Surrogate-model predictions for possibly hypothetical materials (not calculations).

Q: What does ML-r²SCAN give for Cr₄C₂SiTe [#187]?
A: The interband ε2 (2 eV) is 20.0.

Task: estimate the ML-r²SCAN result for Ta3NiZn2 [R-3].
Answer: interband ε2 (2 eV) 23.5